These notes report only estimates from a machine-learned model of what the named methods would give, not calculations or measurements. Some random noise has been added.

What does surrogate HSE06 give for the binding energy (positive if they attract) (between neutral defects) of the (S_i + S_As) complex in zinc-blende BAs? 2.3 eV.
Checked the surrogate HSE06 pair binding energy (positive = bound) for neutral pair from neutral constituents for Al incorporated on the Zn sublattice paired with Sc incorporated on the Zn sublattice in zinc blende ZnS and got 0.82 eV.
This section concerns the Nb-S pair (Nb_Ga–S_Sb) in zinc-blende GaSb, whose binding energy E_b (neutral pair from neutral constituents, energy released on pairing) in surrogate HSE06 is about 1.1 eV.
For the binding energy (neutral defects, positive means attraction) for the nitrogen-cadmium pair (N_O–Cd_Sn) in tetragonal tin(II) oxide, the surrogate HSE06 value is 0.4 eV.
Within the surrogate HSE06 approximation, the binding energy (positive if they attract) (between neutral defects) for Ga on Ge's site next to Sb on O's site in alpha-quartz GeO2 (P3121) takes the value 2.1 eV.
The surrogate HSE06 number for the Eb (positive = bound) for neutral defects of a pair made of an arsenic dopant on a nitrogen site and a silicon dopant on a boron site in BN (F-43m) is -0.8 eV.
